{"compound": "triclinic Ge11 H11 N3 O2 Se1", "space_group": "P-1", "method": "ML-r2SCAN+rVV10 shifted to the HSE06 gap", "Δn (long-wavelength limit)": 0.165}
{"compound": "monoclinic Cd2 Cl6 Sn1", "space_group": "C2/m", "method": "ML-r2SCAN+rVV10 shifted to the HSE06 gap", "Δn (long-wavelength limit)": 0.057}
{"compound": "NdBiS2Te", "space_group": "P21/m", "method": "ML-r2SCAN shifted to the HSE06 gap + spin-orbit coupling", "Δn (long-wavelength limit)": 0.36}
{"compound": "rhombohedral Cd3 Cl8 Ge1", "space_group": "R-3m", "method": "ML-r2SCAN+rVV10 shifted to the HSE06 gap", "Δn (long-wavelength limit)": 0.063}
{"compound": "monoclinic ordered SrLi2MgSe1.5S1.5", "space_group": "C2/m", "method": "ML-r2SCAN+rVV10 shifted to the HSE06 gap", "Δn (long-wavelength limit)": 0.0233}
{"compound": "monoclinic Ca2 Pa1 Se6 Tl3", "space_group": "C2/m", "method": "ML-r2SCAN+rVV10 shifted to the HSE06 gap", "Δn (long-wavelength limit)": 0.094}
{"compound": "AuI2", "space_group": "P-1", "method": "ML-r2SCAN+rVV10 shifted to the HSE06 gap", "Δn (long-wavelength limit)": 1.93}
{"compound": "trigonal Ca1 Cl6 In1 K1", "space_group": "P-31c", "method": "ML-r2SCAN+rVV10 shifted to the HSE06 gap", "Δn (long-wavelength limit)": 0.0114}
{"compound": "orthorhombic Ca1 F8 Hg1 Li2", "space_group": "Aea2", "method": "ML-r2SCAN shifted to the HSE06 gap", "Δn (long-wavelength limit)": 0.41}
{"compound": "Ga3AsS3", "space_group": "Pmm2", "method": "ML-r2SCAN+rVV10 shifted to the HSE06 gap", "Δn (long-wavelength limit)": 0.033}
{"compound": "monoclinic In1 K3 O8 P2", "space_group": "C2/m", "method": "ML-r2SCAN shifted to the HSE06 gap", "Δn (long-wavelength limit)": 0.0156}
{"compound": "monoclinic Bi1 Se1 Si1", "space_group": "P2_1/c", "method": "ML-r2SCAN shifted to the HSE06 gap", "Δn (long-wavelength limit)": 0.49}